Machine-learning estimates, not calculations

ML-r²SCAN+rVV10 gives I41/amd Zr9S2(001) on P41212 SiO2(001) (remark: this method failed a lab check: work of separation) an ideal work of separation of 3.2 J m-2.
ML-r²SCAN+rVV10 predicts that cubic RuAl(111) on a hexagonal Nb2AlC(0001) substrate has an ideal work of separation of 5.25 J m-2.
ML-r²SCAN+rVV10 gives cubic LiZn(100) on an orthorhombic Cs2P3(111) substrate (remark: this method failed a lab check: work of separation) an ideal work of separation of 0.44 J m-2.
ML-r²SCAN+rVV10 gives orthorhombic Rb2S3(010) on a cubic Sr3BiN(110) substrate an ideal work of separation of 1.07 J m-2.
ML-r²SCAN+rVV10 gives cubic YRh2(110) on a hexagonal Ni3N(10-11) substrate an ideal work of separation of 3.77 J m-2.
ML-r²SCAN+rVV10 predicts that tetragonal HfSiO4(100) on a hexagonal ScAl3C3(0001) substrate has an ideal work of separation of 1.79 J m-2.
ML-r²SCAN+rVV10 gives monoclinic MoTe2(001) on an orthorhombic HfSi2(001) substrate an ideal work of separation of 0.63 J m-2.
ML-r²SCAN+rVV10 gives Fm-3m KBr(100) on P-4m2 CdZnTe2(001) [zincblende (100)] an ideal work of separation of 0.32 J m-2.
ML-r²SCAN+rVV10 predicts that cubic V3Si(100) on a tetragonal CaWO4(101) substrate (remark: this method failed a lab check: work of separation) has an ideal work of separation of 1.28 J m-2.
ML-r²SCAN+rVV10 gives orthorhombic YScO3(100) on an orthorhombic LaFeO3(100) substrate an ideal work of separation of 3.06 J m-2.
ML-r²SCAN+rVV10 predicts that Cmcm NiB(111) on Cmcm CaPtO3(010) (remark: this method failed a lab check: work of separation) has an ideal work of separation of 1.14 J m-2.
ML-r²SCAN+rVV10 gives P6/mmm ScB2(10-11) on Im-3m Li(110) an ideal work of separation of 1.97 J m-2.
ML-r²SCAN+rVV10 gives cubic Ir(100) on a hexagonal MoC(10-10) substrate an ideal work of separation of 5.48 J m-2.
ML-r²SCAN+rVV10 gives cubic LaPb3(100) on a rhombohedral Ni3S2(10-11) substrate an ideal work of separation of 1.64 J m-2.
ML-r²SCAN+rVV10 predicts that tetragonal Hf3Ge2(111) on an orthorhombic Cu3Ge(001) substrate has an ideal work of separation of 3.21 J m-2.
ML-r²SCAN+rVV10 predicts that Pm-3m SrTl(110) on Fm-3m PtSn2(110) has an ideal work of separation of 1.47 J m-2.
ML-r²SCAN+rVV10 gives Pmmn Cu3Sn(100) on P-3m1 MgI2(0001) (remark: this method failed a lab check: work of separation) an ideal work of separation of 0.23 J m-2.
ML-r²SCAN+rVV10 gives cubic Nb3Pt(110) on a cubic Bi2Ru2O7(110) substrate an ideal work of separation of 4.98 J m-2.
ML-r²SCAN+rVV10 gives cubic AcH2(110) on a cubic RbCl(110) substrate (remark: this method failed a lab check: work of separation) an ideal work of separation of 0.39 J m-2.
ML-r²SCAN+rVV10 gives tetragonal SnO2(100) on a trigonal ZrS2(0001) substrate an ideal work of separation of 0.28 J m-2.
ML-r²SCAN+rVV10 predicts that P63/mmc Ti3SiC2(0001) on F-43m LiZnP(110) (remark: this method failed a lab check: work of separation) has an ideal work of separation of 2.76 J m-2.
ML-r²SCAN+rVV10 predicts that rhombohedral RbLaS2(10-14) on a hexagonal SrIn2P2(10-10) substrate has an ideal work of separation of 0.61 J m-2.
ML-r²SCAN+rVV10 gives hexagonal Ti3SiC2(0001) on a tetragonal OsAl2(101) substrate (remark: this method failed a lab check: work of separation) an ideal work of separation of 3.83 J m-2.
ML-r²SCAN+rVV10 gives cubic TiW(100) [bcc (100)] on a hexagonal CuS(0001) substrate an ideal work of separation of 5.1 J m-2.